rhombohedral Y6Hf5N9 (R3m, rhombohedral) was studied in ML-r2SCAN, where its modulus of rigidity equals 127 GPa.